{"compound": "Mg6ScGe3PS16(121)", "space_group": "Pnma, #62", "system": "from the bulk band edges", "method": "ML-HSE06", "ionization energy [eV]": 7.08}